compound, space group, theory, result
In(110)/Ti3Al(10-10), -, ML-r2SCAN+rVV10, contact potential difference (CPD) 0.5 eV
BaCa2Pt, No. 63, ML-r2SCAN, resistivity–mean free path product along the best axis 33 ×10⁻¹⁶ Ω m²